| compound | symmetry | case | theory | remark | result |
|---|---|---|---|---|---|
| Ba₂CuP₂Pd | P-6m2 | - | ML-hybrid DFT (HSE06) | - | predicted energy gap 0.0 eV |
| CuHfKSe₃ | Pnma | v_Se | ML-DD-RSH-CAM | further charges may be stable | trap level Et − Ev (1-/0) 1.7 eV |
| CaSrF4 | P4/mmm | - | ML-r2SCAN+rVV10 | without LO-TO splitting | highest Γ-point phonon frequency 374 cm^-1 |
| GdO₄Ta | P2₁/c | - | ML-DFT (r2SCAN) | - | effective mass (holes) 4 m0 |